Surrogate-model predictions

When the Ba2ZnN2 (001) [I4/mmm]/YSF (10-10) [P6_3/mmc] interface is calculated with ML-r²SCAN+rVV10, the separation work is 0.81 J m-2.
We ran ML-r²SCAN+rVV10 on the Ni (111) [Fm-3m]/InGaSb2 (001) [P-4m2] [zincblende (100)] interface (remark: this method failed a lab check: work of separation) and found that its separation work is 2.19 J m-2.
We ran ML-r²SCAN+rVV10 on the CoB (001) [Pnma]/MoO2 (001) [P4_2/mnm] interface and found that its separation work is 2.58 J m-2.
When Fm-3m Pb(111) on P63mc BeO(0001)A is calculated with ML-r²SCAN+rVV10 (remark: this method failed a lab check: work of separation), the separation work is 0.56 J m-2.